crystal & space group & case & method & remark & result \\
\hline
melt-quenched amorphous Ge$_{19}$As$_{38}$Sb$_{8}$N$_{7}$Te$_{28}$ & - & - & ML-r²SCAN+D3 & a learned potential made the glass & formation energy E$_{f}$ 0.03 eV atom⁻¹ \\
LiCoF4·H2O & Pnma & - & ML-r²SCAN+U and HSE06 & - & high-frequency dielectric constant ε$_{∞}$ 2.34 \\
C3H5N3O4S & P-1 & - & ML-r²SCAN+U & - & m$_{h}$* 8.6 m0 \\
In$_{0.875}$Ga$_{0.125}$As/In$_{0.75}$Al$_{0.25}$As$_{0.5}$P$_{0.5}$ interface, pseudomorphic on MgS$_{0.5}$Te$_{0.5}$(110) & - & - & ML-HSE06+SOC & this method failed a lab check & CBO (In$_{0.75}$Al$_{0.25}$As$_{0.5}$P$_{0.5}$ relative to In$_{0.875}$Ga$_{0.125}$As) 0.43 eV \\
BiTeO4 & C2/c & (100) surface & ML-r2SCAN & - & surface energy σ 0.39 J/m² \\
Nb$_{2}$Se$_{3}$ (10$\bar{1}$) [P2$_{1}$/m] deposited on SiGe (110) [F$\bar{4}$3m] & - & - & ML-r²SCAN+rVV10 with HSE06 band edges & this method failed a lab check & n-SBH 0.78 eV \\
GaC$_{5}$NH$_{5}$I$_{3}$ & P$\bar{1}$ & (001) surface & ML-r²SCAN+rVV10 & - & surface energy σ 0.12 J/m² \\
Hf6Ca3O & Cmc21 & - & ML-r2SCAN & - & free-carrier plasma frequency 1.91 eV \\
bismuth (Bi) & R$\bar{3}$m & niobium dissolved at low concentration & ML-r²SCAN+rVV10 & - & E$_{sol}$ relative to the pure solute element 2.59 eV \\
Cd$_{2}$Bi$_{2}$At$_{2}$S$_{5}$Br$_{2}$O & P$\bar{1}$ & - & ML-HSE06 & - & estimated electronic band gap 2.06 eV \\
GeSiSe$_{4}$ & Pmna & - & ML-r²SCAN+rVV10 & - & G-modulus 11.7 GPa \\
Ag$_{3}$Sb/Si (100) interface, with Ba segregated at the interface & - & - & ML-r2SCAN & - & energy per unit interface area 0.49 J/m² \\
Au(111) on B-ended VB2(0001) (aluminium diboride structure) & - & - & ML-r²SCAN+rVV10 & this method failed a lab check & work of separation 2.31 J/m² \\
La$_{2}$GeS$_{5}$ & P2$_{1}$/c & - & ML-HSE06 & - & high-frequency dielectric constant ε$_{∞}$ 6.08 \\
Co$_{2}$FeAl (110) [Fm$\bar{3}$m]/BaTe$_{2}$ (101) [I4/mcm] interface, lattice match 2 & - & - & ML-r²SCAN+rVV10 & this method failed a lab check & work of separation 1.84 J/m² \\
rhodium containing dissolved zinc at 550 kelvin & - & - & ML-r2SCAN & - & free energy of solute segregation to grain boundaries -0.24 eV \\